Estimates from a network trained on simulations for real and hypothetical materials

HgScS2 [Pmc21], (010) surface, from the bulk band edges by ML-HSE06 => ionization potential 5.89 eV
Nb2Se [P21/m] by ML-r2SCAN+D4 => formation energy -0.59 eV per atom
skutterudite Os4CeP12 by ML-r2SCAN => estimated band gap 0.12 eV
orthorhombic LaGaO3(100) with a tetragonal RuO2(100) overlayer, lattice match 2 by ML-r2SCAN+rVV10 (remark: this method failed a lab check) => work of separation 2.14 J/m²
CaGe2F6 [C2/c], (11-2) surface, from the bulk band edges by ML-r2SCAN => ionization potential 6.91 eV
AlSb0.625As0.375/AlSb0.25As0.75 heterojunction (substrate: GaSb(001)) by ML-HSE06 + SOC (remark: this method failed a lab check) => electron barrier from the first layer into the second -0.26 eV
Fe2Cs3Br9 [P63/mmc], T/K = 300 by ML-r2SCAN+U+rVV10 => isotopically pure lattice thermal conductivity 0.43 W/(m K)
Ni3Mn [Pmmn], neutral Mn vacancy, Mn-rich regime by ML-r2SCAN => formation energy 2.38 eV